These calculated values have been blurred a little, so none is exact.

For diffusion of O-site F via O vacancies in bixbyite scandia (Ia-3, singly positive) (remark: At the highest saddle the closed shell isn't the lowest electronic state), approximate HSE06 gives the migration barrier (in all three dimensions) as about 3.27 eV.
Within approximate r2SCAN, the energy relative to the main interface site (in place of Ga, in the interior of GaAs) for Cd incorporated on Al or Ga sites at the Al<sub>0.5</sub>Ga<sub>0.5</sub>As/GaAs(001) heterojunction interface (1.56×10¹⁴ cm⁻²) comes to about 0.0 eV.
The entry for a Sc–Ba defect pair (ScHf–BaHf) in monoclinic hafnia records the approximate r2SCAN lowest energy found relative to the nearest pair (charge -3, 4.54 Å apart) as about -0.03 eV.
Estimated migration barrier (within the (0 0 1) plane) for Cr hopping between interstitial positions in wurtzite aluminum nitride (P6<sub>3</sub>mc, net charge 0) (remark: At the highest saddle the closed shell isn't the lowest electronic state; If the spin changes on the way, to 4 unpaired electrons, the barrier in r2SCAN could be as low as 1.31 eV; If the spin changes on the way, to 4 unpaired electrons, the barrier in HSE06 could be as low as 1.23 eV; If the spin changes on the way, to 2 unpaired electrons, the barrier in r2SCAN in the smaller cell could be as low as 1.58 eV) (approximate HSE06): about 2.6 eV.
This section concerns Se migration by the vacancy mechanism in ZnS (F-43m, zinc-blende, on S's site, paired with a vacancy of S, charge +2), whose top of the highest hop in which the guest moves in approximate r2SCAN is about 1.4 eV.
If approximate r2SCAN with HSE06 band edges is used for α-FeSi2 on Ga2AsSb(110) (remark: this method failed a lab check: a barrier's change between two contacts on one III–V crystal; this method failed a lab check: a barrier's change between two nitrides or other such compounds on Si or Ge), the resulting electron barrier is 0.33 eV.
In the approximate r2SCAN description of largely disordered Ni3Nb on amorphous HfO2 with 7 O/nm² between them (remark: a learned potential made the glass), the unrelaxed work of separation is 3.4 J/m².
In this work, the electron barrier from the lower sheet into the upper for a platinum disulfide/zirconium nitride bromide van der Waals heterostructure at the approximate r2SCAN+rVV10 with HSE06 band edges level is about -0.21 eV.
For a system consisting of a Σ5(310) grain boundary in Cu with O in hole 1, the approximate r2SCAN segregation energy per defect is -0.99 eV.
The approximate r2SCAN (VASP, relaxed) data give the segregation energy from the bulk for substitutional As on Si site 1 of plane 3, with 4 Si nearest neighbors, in sample 14 of an amorphous Ti<sub>0.50</sub>Si<sub>0.50</sub> contact to Si as -0.11 eV.
